ML estimates (not first-principles results):

Compound; Space group; Theory; Magnitude of the spin polarisation of the Fermi-level density of states [%]
Ni5SnAs2PRh5; #1; ML-r2SCAN; 6.7
Fe5AlSi2; #123; ML-PBEsol; 1.6